Approximate values: calculated results with some random noise added.

Approximate HSE06 | the AlN/GaN(0001) heterojunction with an interfacial As_N defect (at a coverage of 2.85 × 10¹⁴ atoms cm⁻²) | ΔE<sub>seg</sub> (AlN bulk → interface) | about -1.48 eV
As for V<sub>Ti</sub>-mediated Cr<sub>Ti</sub> diffusion in hcp Ti (P6<sub>3</sub>/mmc, hexagonal), the energy of vacancy formation with approximate r²SCAN comes out at 3.12 eV.
According to approximate r²SCAN, the migration barrier for 3D percolation for Zr<sub>i</sub> diffusion in fluorite-type CaF<sub>2</sub> (Fm-3m, cubic, charge state +4) (remark: 2 of the search's elastic bands or relaxations gave no result, which could hide a lower path; In r2SCAN a form with the displaced host atom further from the guest, or the host further rearranged, lies up to 0.8 eV below the lowest compact form; The r2SCAN search in 324 sites also met a path whose top is at only about 2.4 eV; The lowest form's or the saddle's largest moves, in the smaller cell and then in HSE06, add up to over 0.8 Å, so HSE06's value is less sure) equals 2.84 eV.
We consider a H–vacancy defect pair (H<sub>i</sub>–V<sub>N</sub>) in wurtzite GaN (P6<sub>3</sub>mc, hexagonal), for which the approximate HSE06 E<sub>b</sub> (positive = bound) for neutral defects is 2.60 eV.
